Machine-learning estimates, not calculations

theta-Al2O3 (C2/m), Mg at an Al site beside substitutional Mg on the Al sublattice
functional: ML-predicted HSE06
remark: shallow levels aren't counted
thermodynamic charge transition level (0/-1) from the valence band: 0.74 eV

Si-I, Te on Si's site next to interstitial Cu
functional: ML-predicted HSE06
remark: shallow levels aren't counted
transition level above valence band (+3/+2): 0.15 eV